A fitted model's guesses.

K$_{2}$SiF$_{6}$ [Fm$\bar{3}$m] by ML-HSE06 -> estimated band gap E$_{g}$ 9.91 eV
MgCdGe$_{2}$P$_{4}$ [I$\bar{4}$], pair of Cd_Mg and Mg_Cd antisite defects, charge: 0 by ML-r2SCAN -> energy required to interchange two atoms on nearby lattice sites -0.01 eV
ZrOS(110) (P2$_{1}$3) deposited on P$_{2}$O$_{5}$(100) (Pnma) by ML-r²SCAN+rVV10 with HSE06 band edges -> valence band lineup (ZrOS measured from P$_{2}$O$_{5}$) 4.90 eV
In0.25Al0.75As0.9375P0.0625/Al0.6875Ga0.3125As0.8125Sb0.1875 on GaAs(001) by ML-HSE06 + SOC (remark: this method failed a lab check) -> conduction band lineup (Al$_{0.6875}$Ga$_{0.3125}$As$_{0.8125}$Sb$_{0.1875}$ measured from In$_{0.25}$Al$_{0.75}$As$_{0.9375}$P$_{0.0625}$) 0.05 eV
amorphous Ba-Na-O (cation ratio Ba:Na = 57:43) by ML-r²SCAN+rVV10 (remark: a learned potential made the glass) -> formation energy per atom -2.26 eV/atom
amorphous SiO2/HfO2 with an oxide layer of 50% Be and 50% Pa, at 10.9×10¹⁴ cations/cm² by ML-r2SCAN (remark: a learned potential made the glass; this method failed a lab check; the HfO2 is largely crystalline) -> gate threshold voltage shift -0.064 V
film of crystalline VWC$_{2}$ on a-ZrO$_{2}$, interfacial oxygen 7 nm⁻² by ML-r2SCAN (remark: a learned potential made the glass) -> work of separation with slabs frozen at the interface geometry 2.89 J/m²
F-43m InP(110) on I41/amd YPO4(110) by ML-r²SCAN+rVV10 with HSE06 band edges -> valence band lineup (InP measured from YPO$_{4}$) 3.57 eV
ZrNb(PO$_{4}$)$_{3}$ [R3c] by ML-r2SCAN -> ε(0) 10.4
c-BN(110) contacted by Tl by ML-r²SCAN with HSE06 band edges (remark: this method failed a lab check) -> barrier height Φ$_{Bn}$ 1.77 eV
TiTaVO$_{6}$ [Pc] by ML-HSE06 -> estimated band gap E$_{g}$ 2.49 eV
amorphous Al$_{29.7}$Hf$_{13.3}$O$_{28.5}$N$_{28.5}$ by ML-r2SCAN (remark: a learned potential made the glass) -> zero-frequency dielectric constant 14.0